Values estimated by a neural network for materials that may not exist

| Compound | Symmetry | Method | Reflectance at a wavelength of 650 nm [%] |
|---|---|---|---|
| orthorhombic B4Co7Zn | Pmm2 | ML-r²SCAN | 56.4 |
| hexagonal InSe2Zr | P-6 | ML-r²SCAN | 33.7 |
| Sr8La3Ga9Rh2 | Cc | ML-r²SCAN | 54.1 |
| monoclinic Al8Au2Mn5Rh3 | Cm | ML-r²SCAN | 53.1 |
| cubic Ga2Sc3Zr6 | Im-3m | ML-r²SCAN | 59.6 |
| Pr3Hf4TaGe2As8Pd6 | P4mm | ML-r²SCAN | 48.1 |
| rhombohedral Fe3O | R3m | ML-r²SCAN | 52.2 |
| monoclinic GaHfPt4 | C2/m | ML-r²SCAN | 52.3 |